# Output of a DFT surrogate for possibly hypothetical materials (not simulated directly)

With ML-r2SCAN, we obtain for tetragonal Sc₃Ge₂ (P4/m) an imaginary part of the dielectric constant due to interband transitions at 1 eV of 22.5.
With ML-r2SCAN, we obtain for tetragonal InNi₉Ge₂ (P4/mmm) a density of states at the Fermi level with spin-orbit coupling of 0.602 per eV per atom.
With ML-r²SCAN shifted to the HSE06 gap, we obtain for trigonal K₃LaNb₂O₈ (P3̄m1) an Abbe coefficient of 38.3.
With ML-r2SCAN, we obtain for Sc3N4 (Pna21) a density of 3.84 g cm⁻³.
Calculations on Cu2Cr3PS8 (R-3m) with ML-r2SCAN yield a maximum phonon gap of 9 cm⁻¹.
With ML-r²SCAN+U+rVV10, we obtain for monoclinic RbHgTiCl₆ (Cc) a valence-band density-of-states effective mass of 10.0 m_0.
Calculations on tetragonal Ga₄SnBi₂Te (I4̄m2) with ML-r²SCAN+rVV10 yield an ε′(633 nm) of 6.3.
Calculations on orthorhombic WRuPd (Cmcm) with ML-r2SCAN yield a volume of 14.7 Å³/atom.
With ML-r2SCAN, we obtain for tetragonal Hf₂ZrTi₃Ga₆Cu₁₂ (P4/mmm) an electrical resistivity times electron MFP of 17.1 ×10⁻¹⁶ Ω m².
Calculations on amorphous Al40Nb35P25 oxide with ML-r²SCAN+rVV10 (remark: a learned potential made the glass) yield an average distance between bonded atoms of 1.797 Å.
Calculations on the In₀.₂₅Al₀.₁₈₇₅Ga₀.₅₆₂₅As/Al₀.₄₃₇₅Ga₀.₅₆₂₅As₀.₃₇₅P₀.₆₂₅ heterojunction, coherently strained to (001)-oriented AlP₀.₅Sb₀.₅ with ML-HSE06 with spin–orbit coupling yield an estimated E_g(Al₀.₄₃₇₅Ga₀.₅₆₂₅As₀.₃₇₅P₀.₆₂₅) of 1.45 eV.
Calculations on monoclinic CaAl₂Cl₈ (P2/c) with ML-r²SCAN and r²SCAN+rVV10 yield a highest LO frequency of the IR-active modes of 556 cm⁻¹.
Calculations on Mn9Ga8Se20 (P21/c) with ML-HSE06 yield an estimated minimum direct band gap of 1.74 eV.
Calculations on hexagonal Ca₃NiIn₃Sn₂ (P6̄2m) with ML-r2SCAN yield a crystal binding energy relative to isolated atoms of 3.27 eV/atom.
Calculations on tetragonal LaRh₃Sn (P4mm) with ML-r2SCAN yield a VLT (10 nm film) of 22.7 %.
Calculations on orthorhombic Y₃LiO (Cmcm) with ML-r2SCAN yield a Poisson coefficient of 0.253.
With ML-r2SCAN, we obtain for tetragonal TaMn₂Pd₉ (P4/mmm) a crystal binding energy relative to isolated atoms of 4.71 eV/atom.
With ML-r2SCAN, we obtain for orthorhombic K₂Be(C₂O₄)₂ (Pnma) (at T = 300 K) a C_v-weighted anharmonic phonon linewidth as % of frequency of 5.40.
Calculations on BeSn2O5 (C2/m) with ML-r2SCAN yield a density of 5.77 g cm⁻³.
With ML-r2SCAN, we obtain for Nb2Ru3Sn (P-3m1) a total magnetic moment per atom of 0.146 μ_B/atom.
Calculations on monoclinic CrIrCuGa (C2/m) with ML-r2SCAN yield an absorption cross section per unit volume of a small sphere in water from 700 to 1350 nm of 3.58 μm²/μm³.
Calculations on cubic Au₆Ga₂B (Fm3̄m) with ML-r2SCAN yield a Poisson coefficient of 0.440.
With ML-r2SCAN, we obtain for monoclinic La₂Rh₃AgGe₄ (P2/m) an imaginary part of the dielectric constant due to interband transitions at 1.25 eV of 23.6.
Calculations on orthorhombic Ti₄CZn₂ (Pbam) with ML-r2SCAN yield a reflectivity (650 nm) of 52.2 %.